# Predictions of a model fitted to DFT for real and hypothetical materials (not calculations)

Compound & Functional & Remark & Work of separation [J m-2] \\
\hline
stack of two P2O3 monolayers & ML-r2SCAN+rVV10 & this method failed a lab check & 0.211 \\
bilayer TiBr2 & ML-r2SCAN+rVV10 & this method failed a lab check & 0.201 \\
stack of two ScPS4 monolayers & ML-r2SCAN+rVV10 & this method failed a lab check & 0.229 \\
stack of two TaMn2Te3 monolayers & ML-r2SCAN+rVV10 & this method failed a lab check & 0.333 \\
stack of two TaS2Cl2 monolayers & ML-r2SCAN+rVV10 & this method failed a lab check & 0.228 \\
bilayer GaNH3F3 & ML-r2SCAN+rVV10 & this method failed a lab check & 0.538 \\
stack of two SiSb2Te4 monolayers & ML-r2SCAN+rVV10 & this method failed a lab check & 0.329 \\
stack of two ThSeS4 monolayers & ML-r2SCAN+rVV10 & this method failed a lab check & 0.260 \\
bilayer ZrNbS4 & ML-r2SCAN+rVV10 & this method failed a lab check & 0.328 \\
stack of two Mg2Al2Te5 monolayers & ML-r2SCAN+rVV10 & this method failed a lab check & 0.227 \\
stack of two LaS3 monolayers & ML-r2SCAN+rVV10 & this method failed a lab check & 0.303 \\
stack of two InGeTe3 monolayers & ML-r2SCAN+rVV10 & this method failed a lab check & 0.264 \\